Compound & Symmetry & Case & Method & Estimated forbidden gap width at the crystal surface [eV] \\
\hline
B2CoFe2O6 & P21/c, monoclinic & (10-1) surface plane & ML-r2SCAN+U & 2.06 \\